Estimates, from a fitted model

# ML-estimated band gap [electron-volts]; ML-estimated highest Raman-active frequency [cm⁻¹]
CsPbI1.82Br1.18, 2.07 127
NiBOF, 3.01 1365
As0.8I3Sb0.2, 2.16 215
Rb2ZnSe2, 3.39 217
Ag2Al2SiS6, 3.38 584
AsRhS, 1.32 391
Li0.2Be0.7Mg0.3As2, 1.16 536
TeRuSe, 0.57 275
La2Br3N, 3.74 396
SrSnC2O3, 3.27 1630
Cu0.7Mg0.3O, 1.00 588
Ba6S14SnZn6, 2.84 372
SbSeMoF9, 2.97 780
BiS0.5Se0.5I, 1.36 265
Y2Cu3P4O16, 3.10 1197
Ca3Ti5SnN10, 1.65 778